Compound; Space group; Theory; Interband contribution to ε2 at 1 eV
SrCaSi4B2Pd2Pt2; Pm; ML-r2SCAN meta-GGA; 23.7
Ta5VMo6; Immm; ML-r2SCAN meta-GGA; 27.7
Ba8CoNi2Ir; P2/m; ML-r2SCAN meta-GGA; 21.0
Ga3C2; Pm; ML-r2SCAN meta-GGA; 6.3
MoIrPt; Imm2; ML-r2SCAN meta-GGA; 45.4
Ca2Y2Mg10Cu5Ag5; Fdd2; ML-r2SCAN meta-GGA; 37.1
Ni2Zn5; C2/c; ML-r2SCAN meta-GGA; 25.7
La3ScSn2C; Immm; ML-r2SCAN meta-GGA; 20.2
Li2MgAlAg3; C2/m; ML-r2SCAN meta-GGA; 24.8
Pt6OsPd5; Cmmm; ML-r2SCAN meta-GGA; 76
SrCa2Hf6Zn6Cu; Pm; ML-r2SCAN meta-GGA; 34.2
NiCr3Te; P2_1/m; ML-r²SCAN+rVV10; 21.4
La9Bi5O5; Immm; ML-r²SCAN+rVV10; 3.72
ScPt3Zn2; P4/mmm; ML-r2SCAN meta-GGA; 31.9
ordered PtGa0.5In0.5; Pmm2; ML-r2SCAN meta-GGA; 19.5
Y4Ni4OsPt7; Ibam; ML-r2SCAN meta-GGA; 44.8